Machine-learning estimates, not calculations

With estimated r²SCAN+rVV10, we obtain for R-3m TlBiS2(0001) on R-3m TlSbTe2(11-20) a work of separation of 0.3 J/m2.
With estimated r²SCAN+rVV10, we obtain for a NdCd (110)/SrMg2As2 (0001) junction (remark: this method failed a lab check: work of separation) a work of separation of 1.2 J/m2.
With estimated r²SCAN+rVV10, we obtain for Fm-3m VN(100) on P63/mmc Zr3Al3C5(0001) a work of separation of 2.2 J/m2.
Calculations on a scandium diboride (10-11)/Ag3Sn (001) junction with estimated r²SCAN+rVV10 yield a work of separation of 2 J/m2.
With estimated r²SCAN+rVV10, we obtain for a dicalcium silicide (100)/barium stannate (100) junction a work of separation of 2.6 J/m2.
With estimated r²SCAN+rVV10, we obtain for P21/m ZrTe3(001) on I-42d AgAlSe2(101) (remark: this method failed a lab check: work of separation) a work of separation of 0.3 J/m2.
With estimated r²SCAN+rVV10, we obtain for a Nb3Au (100)/HfMo2 (100) junction a work of separation of 5.6 J/m2.
With estimated r²SCAN+rVV10, we obtain for a barium magnesium tungstate (100)/zirconium dichloride (0001) junction a work of separation of 0.3 J/m2.
With estimated r²SCAN+rVV10, we obtain for a vanadium (110)/dinickel germanide (001) junction a work of separation of 4.9 J/m2.
With estimated r²SCAN+rVV10, we obtain for R3m InSe(0001) on Fm-3m PbS(100) a work of separation of 0.3 J/m2.
With estimated r²SCAN+rVV10, we obtain for a hexagonal lanthanum (0001)/lead (100) junction a work of separation of 1.8 J/m2.
Calculations on a Cr3C (011)/calcium dialuminate (110) junction with estimated r²SCAN+rVV10 (remark: this method failed a lab check: work of separation) yield a work of separation of 2.5 J/m2.
Calculations on Pbam Y4C5(110) on Ibam Ba2ZnSb2(010) with estimated r²SCAN+rVV10 (remark: this method failed a lab check: work of separation) yield a work of separation of 0.9 J/m2.
With estimated r²SCAN+rVV10, we obtain for a V3B2 (110)/molybdenum phosphide (0001) junction a work of separation of 5.7 J/m2.
With estimated r²SCAN+rVV10, we obtain for a lithium hexafluorozirconate (10-10)/Bi12GeO20 (110) junction a work of separation of 0.4 J/m2.
With estimated r²SCAN+rVV10, we obtain for a CuAl (11-2)/scandium monosilicide (111) junction a work of separation of 2.5 J/m2.
With estimated r²SCAN+rVV10, we obtain for F-43m GaAs(110) on P4/nmm LaCuOS(102) a work of separation of 0.8 J/m2.
With estimated r²SCAN+rVV10, we obtain for a vanadium dihydride (110)/tin (100) junction a work of separation of 1.5 J/m2.
With estimated r²SCAN+rVV10, we obtain for Cmcm Sr3Sn2O7(100) on R-3m NaErS2(10-14) a work of separation of 1.2 J/m2.
Calculations on a film of sodium (110) on palladium monosilicide (111) with estimated r²SCAN+rVV10 (remark: this method has passed no lab check, and failed one on pairs that react) yield a work of separation of 1.4 J/m2.
Calculations on a Pd13Te3 (100)/tungsten mononitride (10-10) junction with estimated r²SCAN+rVV10 yield a work of separation of 1.8 J/m2.
With estimated r²SCAN+rVV10, we obtain for a Mo3Al2C (100)/body-centered cubic tungsten (100) junction a work of separation of 6.5 J/m2.
With estimated r²SCAN+rVV10, we obtain for a vanadium (100)/titanium diselenide (0001) junction a work of separation of 2.5 J/m2.
With estimated r²SCAN+rVV10, we obtain for a zirconium dodecaboride (100)/BaAg5 (11-21) junction a work of separation of 2.2 J/m2.